Predictions of a model fitted to DFT for real and hypothetical materials (not first-principles results):

At the ML-DFT (r2SCAN) level, Ba6Ga3Mg11Pd12Tm6 (space group P4/mmm, no. 123) (remark: 4f levels left out) shows a predicted energy gap of 0.00 eV.

According to ML-DFT (r2SCAN), amorphous Zr0.46Ti0.35La0.19O1.905 (remark: a learned potential made the glass) has a zero-frequency dielectric constant of 25.2.

At the ML-r²SCAN+rVV10 level, GdMn2NpSe7Te (space group F-43m, no. 216) shows an E_form of -1.09 eV atom⁻¹.

At the ML-DFT (r2SCAN) level, Ba2O(SO4) (space group I4/mcm) shows a me* of 0.70 m0.

According to ML-hybrid DFT (HSE06), GaN3W (space group Cc, no. 9) has a high-frequency relative permittivity of 5.34.

At the ML-r²SCAN+rVV10 level, amorphous In0.46Zn0.38Zr0.16O1.39 (remark: a learned potential made the glass) shows a formation energy of -2.06 eV atom⁻¹.

According to ML-r²SCAN+U, Ba3H4Na2O20V7 (space group Pm, no. 6) has a hole effective mass mp* of 16.8 m0.

At the ML-DFT (r2SCAN) level, GaGe3Sr2 (space group Pmm2, no. 25) shows a plasma energy of 4.30 eV.

At the ML-r²SCAN+rVV10 with HSE06 band edges level, sulfur-site fluorine (F(S)) in AgGaMgS3 (space group Cm, no. 8) (in the growth that favours it most) (remark: further charges may be stable) shows a midgap formation energy of 1.54 eV.

According to ML-r²SCAN+rVV10, MnS3(101) (space group P-421m, no. 113) (from the bulk band edges) has an ionization potential of 5.49 eV.

At the ML-DFT (r2SCAN) level, the Fe impurity in Cu at T = 800 K shows a GB segregation free energy of -0.14 eV.

According to ML-DFT (r2SCAN), a dilute Mg dopant in bcc Ta has a solution energy relative to the elemental solute of 1.17 eV.

At the ML-r²SCAN with HSE06's shift level, amorphous Ge47As11Sn42 (remark: a learned potential made the glass; this method failed a lab check) shows a predicted E_Tauc of 0.27 eV.

According to ML-DFT (r2SCAN), the Ge impurity in Ni at T = 650 K has a GB segregation free energy of -0.37 eV.

According to ML-r²SCAN with HSE06's shift, amorphous Mo5Sb19Se76 (remark: a learned potential made the glass; this method failed a lab check) has a predicted E_Tauc of 1.17 eV.

At the ML-r²SCAN+rVV10 level, Ca(001)/Sr-terminated SrZrO3(010) (orthorhombic perovskite structure) (remark: this method failed a lab check) shows a reversible work per unit area to separate the interface into two free surfaces of 0.97 J/m².

At the ML-DFT (r2SCAN) level, amorphous Si0.5Ti0.35Al0.15O1.925 (remark: a learned potential made the glass) shows a formation energy of -2.97 eV atom⁻¹.

According to ML-r²SCAN+rVV10 with HSE06 band edges, zinc-site lithium (Li(Zn)) in SeTe2Zn3 (space group Cc, no. 9) (remark: further charges may be stable) has a (0/-1) defect level above the top of the valence band of 0.04 eV.

At the ML-hybrid DFT (HSE06) level, AsBiSe2 (space group R-3m, no. 166) shows a predicted energy gap of 0.04 eV.

At the ML-hybrid DFT (HSE06) level, KO6Te2Y (space group Pnma, no. 62) shows a high-frequency relative permittivity of 3.19.

According to ML-DFT (r2SCAN), Hf3Sc3Sb2 (space group Pnnm) (remark: without LO-TO splitting) has a highest phonon wavenumber at q = 0 (without LO–TO splitting) of 245 1/cm.

According to ML-DFT (r2SCAN), GaY2Zn3 (space group Pmm2, no. 25) has a resistivity ρ at 300 K of 31.6 micro-ohm cm.

According to ML-DFT (r2SCAN), Al2BeGeN4(012) (space group Pc, no. 7) has an ionization potential of 5.57 eV.

According to ML-r²SCAN+rVV10, C8H10CdK2N2 (space group C2/c, no. 15) has a hole effective mass mp* of 4.4 m0.